compound	space group	system	method	remark	result
Be₁₅GaO₁₆	I4̄3m	-	ML-r2SCAN+U	without LO-TO splitting	top optical phonon 958 cm⁻¹
Ta12Li3As	Pmmm	-	ML-DFT-r2SCAN	-	estimated band gap 0.00 eV
CaZr₂TeO₈	Cmmm	nitrogen-on-oxygen substitution	ML-DD-RSH-CAM	further charges may be stable	transition level above valence band (0/-1) 3.63 eV
amorphous BTe	-	-	ML-DFT-r2SCAN	a learned potential made the glass	static dielectric constant 12.9
Ba₃Cd₄Hg₈Se₅S₁₀	P1̄	-	ML-r2SCAN+rVV10	-	bulk modulus 39.1 GPa
Tl₂HfBr₄F₂	C2/m	-	ML-DFT-HSE06	-	estimated band gap 4.12 eV
SrCa₂O₃	Cmmm	strontium vacancy (V_Sr) diffusion, ion charge: 2, path: the easiest	ML-r2SCAN on a learned potential's paths	-	migration barrier 1.82 eV
Ba₂ZnSb₂(011) [Ibam] covered by CoF₂(100) [P4₂/mnm]	-	-	ML-r2SCAN+rVV10 with HSE06 band edges	-	valence offset (film less substrate) -3.01 eV
amorphous Ta–Al–Ca–O–N (24.5 at.% Ta, 9.3 at.% Al, 3.3 at.% Ca, 32.1 at.% O and 30.8 at.% N)	-	-	ML-r2SCAN+rVV10	a learned potential made the glass	formation energy -2.19 eV/atom
CuNi₃O₄	P4₁22	-	ML-r2SCAN+U	-	bulk modulus 198 GPa
LaAlO₃(110) [Pm3̄m] covered by SrSe(100) [Fm3̄m]	-	-	ML-r2SCAN+rVV10 with HSE06 band edges	-	valence offset (film less substrate) 2.19 eV
Cd₂SnAs₄	Pnma	cerium-on-tin substitution, at the defect's most favorable μ limit	ML-r2SCAN+rVV10 with HSE06 band edges	further charges may be stable	formation energy with Fermi level in mid gap 1.86 eV
KCrP2O5S2	C2	-	ML-DFT-r2SCAN	-	estimated band gap 2.49 eV
SeSI₂O₁₁	Cm	-	ML-r2SCAN+rVV10	-	estimated band gap 3.00 eV
KPrW2O8	C2/c	-	ML-DFT-r2SCAN	-	mean electron mass 4.0 electron masses
NbPd3 on Ga2AsP(001)	-	-	ML-DFT-r2SCAN	-	interface energy 0.56 J/m²
single-layer PdSe₂/Os(0001) interface	-	-	ML-r2SCAN+rVV10	-	unrelaxed work of separation 3.63 J/m²
Ta₃Ir₁₂As₂	C222	(010)-oriented surface	ML-DFT-r2SCAN	-	surface energy 0.24 J/m²
MgNi₂Bi₂	P4/nmm	(112)-oriented surface	ML-RPBE	-	adsorption energy of CH3 by RPBE 0.95 eV
Ge₀.₅Si₀.₅–Ge₀.₈₁₂₅Si₀.₁₈₇₅ heterointerface, (001) orientation, at the in-plane lattice constant of Si	-	-	ML-HSE06 + SOC	this method failed a lab check	electron barrier from the first layer into the second 0.13 eV
Sm₅Pt₂In	I4/mcm	-	ML-DFT-r2SCAN	4f levels left out	estimated band gap 0.00 eV
Ca₃TeS₂	P3̄m1	(011̄1)-oriented surface	ML-r2SCAN+rVV10	-	surface energy 0.62 J/m²
Zn₂Ge₃Ta₂O₁₃	C2/m	-	ML-r2SCAN and HSE06	-	static permittivity 19.4
K2Sr6Bi6Te8Pd9	P4/mmm	-	ML-r2SCAN+rVV10	-	bulk modulus 49.2 GPa